According to ML-DFT-r2SCAN, glassy Fe–Co–B (86 at.% Fe, 7 at.% Co and 7 at.% B) (remark: a learned potential made the glass) has an average coordination number Z of 12.5.